# Surrogate-model predictions for known or invented materials (not simulated directly)

GaN–a-Nd₀.₈Sc₀.₂O₁.₀₉N₀.₂₇ interface
functional: ML-r2SCAN with hybrid band edges
remark: a learned potential made the glass; this method failed a lab check; 4f levels left out
electron barrier: 1.0 eV

1L-MoSe₂–a-Ti₀.₈Si₀.₂O₁.₂₂N₀.₅₂ interface
functional: ML-r2SCAN with hybrid band edges
remark: a learned potential made the glass; this method failed a lab check
electron barrier: 0.1 eV

amorphous SnO2 on 3C-SiC
functional: ML-r2SCAN with hybrid band edges
remark: a learned potential made the glass; this method failed a lab check
electron barrier: -1.4 eV

GaN–a-Zn₀.₆Al₀.₄O₀.₇₃N₀.₃₁ interface
functional: ML-r2SCAN with hybrid band edges
remark: a learned potential made the glass; this method failed a lab check
electron barrier: 0.3 eV